# Estimates from a network trained on simulations

Crystal & Space group & Theory & Zero-frequency electronic birefringence Δn(0) \\
\hline
Ge₄H₆MgO₆ & P-1, No. 2 & ML-r²SCAN+rVV10 shifted to the HSE06 gap & 0.052 \\
C₁₂H₁₂KV₃O₅ & P-1, No. 2 & ML-r²SCAN+rVV10 shifted to the HSE06 gap & 0.242 \\
BaKMn2O5 & Pmm2 & ML-r²SCAN+U shifted to the HSE06 gap & 0.209 \\
F₁₂KRb₂Sc₃ & R-3m, No. 166 & ML-r²SCAN shifted to the HSE06 gap & 0.0270 \\
Bi₄CsInSe₁₀Ti₂ & Cmc2₁, No. 36 & ML-r²SCAN shifted to the HSE06 gap with spin–orbit coupling & 0.37 \\
N₂NaO₆Pu & P-1, No. 2 & ML-r²SCAN shifted to the HSE06 gap & 0.177 \\
Sr3Ce2YPd6F24 & P-1 & ML-r²SCAN+rVV10 shifted to the HSE06 gap & 0.191 \\
Cu₂O₇PV & Cm, No. 8 & ML-r²SCAN shifted to the HSE06 gap & 0.187 \\
Ba₂I₆Pb & R-3m, No. 166 & ML-r²SCAN shifted to the HSE06 gap with spin–orbit coupling & 0.052 \\
Fe₃Gd₅O₁₂ & Pc, No. 7 & ML-r²SCAN+U shifted to the HSE06 gap & 0.033 \\
Rb4Sn5S12 & P-1 & ML-r²SCAN+rVV10 shifted to the HSE06 gap & 0.074 \\
BaBiLaO₆Sr & Pc, No. 7 & ML-r²SCAN shifted to the HSE06 gap & 0.0223 \\
U₅P₂H₂₂C₂S₄O₃₀ & R3, No. 146 & ML-r²SCAN+rVV10 shifted to the HSE06 gap & 0.041 \\
RbCdScCl6 & I4/m & ML-r²SCAN+rVV10 shifted to the HSE06 gap & 0.0151 \\
BaF₃ & Cmmm, No. 65 & ML-r²SCAN+U shifted to the HSE06 gap & 0.74 \\
Na2Cu3Ag3S4 & C2/m & ML-r²SCAN shifted to the HSE06 gap & 0.226 \\
Au₂O₃ & R-3c, No. 167 & ML-r²SCAN shifted to the HSE06 gap & 0.262 \\
O₄RuYb & P2₁/c, No. 14 & ML-r²SCAN+U shifted to the HSE06 gap & 0.211 \\
La₂P₄Zn₃ & Pmn2₁, No. 31 & ML-r²SCAN+rVV10 shifted to the HSE06 gap & 0.132 \\
Na₃S₈Sc₃Te & R-3m, No. 166 & ML-r²SCAN shifted to the HSE06 gap & 0.38 \\
CuMnO₃ & R3c, No. 161 & ML-r²SCAN+U shifted to the HSE06 gap & 0.089 \\
CsLi7Ti4Zn4O16 & Pmn21 & ML-r²SCAN shifted to the HSE06 gap & 0.031 \\
KSr(NH2)3 & P21/c & ML-r²SCAN shifted to the HSE06 gap & 0.040 \\
C₈H₈Br₃N₃O₄S₂ & P-1, No. 2 & ML-r²SCAN+rVV10 shifted to the HSE06 gap & 0.27 \\
CeLiOS & P4/nmm, No. 129 & ML-r²SCAN shifted to the HSE06 gap & 0.064 \\
GaLa₈O₁₈PaSe₂ & P2₁, No. 4 & ML-r²SCAN shifted to the HSE06 gap & 0.060 \\
B₈H₁₂O₅Sb₈ & P-1, No. 2 & ML-r²SCAN+rVV10 shifted to the HSE06 gap & 0.40 \\
As₃GeK₃Rb₂ & P2, No. 3 & ML-r²SCAN shifted to the HSE06 gap & 0.269 \\
ClH₁₁N₁₀O₂ & P-1, No. 2 & ML-r²SCAN+rVV10 shifted to the HSE06 gap & 0.203 \\
AgO₇S₂Sb & Cmcm, No. 63 & ML-r²SCAN+rVV10 shifted to the HSE06 gap & 0.109 \\
O₃RaTe & P2₁/c, No. 14 & ML-r²SCAN+rVV10 shifted to the HSE06 gap & 0.093 \\
I₆K₂U & R-3, No. 148 & ML-r²SCAN+rVV10 shifted to the HSE06 gap & 0.0085 \\